## amorphous In–Zn–Sn–Si–O (24.1 at.% In, 8.4 at.% Zn, 6 at.% Sn, 1.6 at.% Si and 59.8 at.% O)
ML-r²SCAN+rVV10 results
remark: a learned potential made the glass
ρ: 6.48 g/cm^3

## amorphous Ge–Hf–Bi–Ti–O (20.9 at.% Ge, 7.8 at.% Hf, 2.7 at.% Bi, 2.4 at.% Ti and 66.2 at.% O)
ML-r²SCAN+rVV10 results
remark: a learned potential made the glass
ρ: 5.45 g/cm^3

## amorphous SnAgSe (atomic ratio Sn:Ag:Se = 16:10:74)
ML-r²SCAN+rVV10 results
remark: a learned potential made the glass
ρ: 5.20 g/cm^3

## amorphous Zr47La46Y7 oxide
ML-r²SCAN+rVV10 results
remark: a learned potential made the glass
ρ: 5.83 g/cm^3

## amorphous InSbTe (atomic ratio In:Sb:Te = 17:10:73)
ML-r²SCAN+rVV10 results
remark: a learned potential made the glass
ρ: 5.81 g/cm^3

## amorphous Si–La–Ti–Zn–O (18 at.% Si, 7.8 at.% La, 7.4 at.% Ti, 2.1 at.% Zn and 64.7 at.% O)
ML-r²SCAN+rVV10 results
remark: a learned potential made the glass
ρ: 3.81 g/cm^3

## amorphous W–Ba–O (19.9 at.% W, 10.2 at.% Ba and 69.9 at.% O)
ML-r²SCAN+rVV10 results
remark: a learned potential made the glass
ρ: 5.85 g/cm^3

## amorphous Ti–Ge–Hf–O (17.3 at.% Ti, 13 at.% Ge, 3 at.% Hf and 66.7 at.% O)
ML-r²SCAN+rVV10 results
remark: a learned potential made the glass
ρ: 4.46 g/cm^3

## amorphous Ti–Zr–Si–O (25.3 at.% Ti, 6.7 at.% Zr, 1.3 at.% Si and 66.7 at.% O)
ML-r²SCAN+rVV10 results
remark: a learned potential made the glass
ρ: 4.20 g/cm^3

## amorphous Si–La–Sr–Sn–O (13.5 at.% Si, 10.5 at.% La, 7.1 at.% Sr, 6.4 at.% Sn and 62.5 at.% O)
ML-r²SCAN+rVV10 results
remark: a learned potential made the glass
ρ: 4.77 g/cm^3

## amorphous AsSb2Te7
ML-r²SCAN+rVV10 results
remark: a learned potential made the glass
ρ: 5.78 g/cm^3

## amorphous Ba59Zn41 oxynitride with 39% N
ML-r²SCAN+rVV10 results
remark: a learned potential made the glass
ρ: 5.42 g/cm^3

## amorphous Ni74Ge26 oxide
ML-r²SCAN+rVV10 results
remark: a learned potential made the glass
ρ: 5.23 g/cm^3

## amorphous Te–Al–In–O (22.4 at.% Te, 7.8 at.% Al, 5.3 at.% In and 64.5 at.% O)
ML-r²SCAN+rVV10 results
remark: a learned potential made the glass
ρ: 5.24 g/cm^3

## amorphous Zr–Ta–O (26.5 at.% Zr, 5.8 at.% Ta and 67.6 at.% O)
ML-r²SCAN+rVV10 results
remark: a learned potential made the glass
ρ: 6.08 g/cm^3

## NiHfCa glass (atomic ratio Ni:Hf:Ca = 84:12:4)
ML-r²SCAN results
remark: a learned potential made the glass
ρ: 9.73 g/cm^3